Machine-learning estimates, not calculations

crystal; case; method; neutral complex dissociation energy [eV]
monoclinic HfO2; Fe_Hf-Na_Hf pair; estimated HSE06; 0.79